Predictions of a model fitted to DFT (not calculations).

Crystal & Theory & Energy per unit interface area [J m⁻²] \\
\hline
Ta$_2$Ni/ZnSe(001) & ML-r2SCAN meta-GGA & 0.86 \\
MoNi4 on GaN(10-10) & ML-r2SCAN meta-GGA & 2.07 \\
HfNi2Ga on N-terminated diamond(001) & ML-r2SCAN meta-GGA & 2.41 \\
TiRh$_3$/AlGaAs$_2$(001) & ML-r2SCAN meta-GGA & 0.35 \\
HfAl$_3$/β-Ga$_2$O$_3$(100) & ML-r2SCAN meta-GGA & -2.55 \\
Nb$_3$Sn/GaP(110) & ML-r2SCAN meta-GGA & 0.41 \\
MgCu2 on ZnO(10-10) & ML-r2SCAN meta-GGA & -1.44 \\
Zr2Pd on InGaAs2(110) & ML-r2SCAN meta-GGA & -0.33 \\
YNi/ZnTe(001) & ML-r2SCAN meta-GGA & -0.74 \\
ZrSi/Cd$_2$SeTe(110) & ML-r2SCAN meta-GGA & 0.50 \\
Zr$_2$Ag/α-Ga$_2$O$_3$(0001) & ML-r2SCAN meta-GGA & -4.57 \\
Hf$_2$Si/AlSb(001) & ML-r2SCAN meta-GGA & 1.02 \\
Lu on AlN(10-10) & ML-r2SCAN meta-GGA & 0.20 \\
WB/CdTe(110) & ML-r2SCAN meta-GGA & 1.93 \\
ScNi/6H-SiC(000$\bar{1}$) & ML-r2SCAN meta-GGA & 1.08 \\
Ti$_2$AlC/Si(001), with interfacial W & ML-r2SCAN meta-GGA & -0.10 \\